orthorhombic Li₂ScO₂F (Pmmn) / ML-DFT-r2SCAN / gap slope with pressure 15 meV/GPa
tetragonal PtOBr₄ (I4) / ML-r2SCAN+rVV10 / gap slope with pressure -67 meV/GPa
rhombohedral Na₂IrTeO₆ (R3) / ML-DFT-r2SCAN / gap slope with pressure -7 meV/GPa
cubic Fe₃TeI₄ (P2₁3) / ML-r2SCAN+U+rVV10 / gap slope with pressure -60 meV/GPa
monoclinic K₂Mg(SeO₃)₂ (C2/m) / ML-DFT-r2SCAN / gap slope with pressure -8 meV/GPa
monoclinic CaLa₄ZnS₈ (P2₁) / ML-r2SCAN+rVV10 / gap slope with pressure -48 meV/GPa
monoclinic RuO(SbO₄) (C2/c) / ML-DFT-r2SCAN / gap slope with pressure 3 meV/GPa
orthorhombic Cs₂TlCl₅ (Pnma) / ML-r2SCAN+rVV10 / gap slope with pressure -10 meV/GPa